Within ML-r2SCAN+U shifted to the HSE06 gap, MgNa2F4 in #14 is found to have a refractive index at long wavelengths of 1.370.
Within ML-r2SCAN shifted to the HSE06 gap + SOC, Bi2PdRb2 in #63 is found to have a refractive index at long wavelengths of 3.48.
Within ML-r2SCAN+U shifted to the HSE06 gap, PuCrKP6 in #14 is found to have a refractive index at long wavelengths of 3.31.
CsV3O12Te2 in #1 was studied in ML-r2SCAN shifted to the HSE06 gap, where its refractive index at long wavelengths equals 2.10.